# Estimates from a network trained on simulations for possibly hypothetical materials

Calculations on Ag2CdSiS4(010) in Pc with ML-RPBE yield an E_ads(N) from RPBE of 2.26 eV.
With ML-DFT (r2SCAN), we obtain for H/C site exchange in C23H32O6 in P1 (charge: 0) a formation energy of a close antisite pair of 0.32 eV.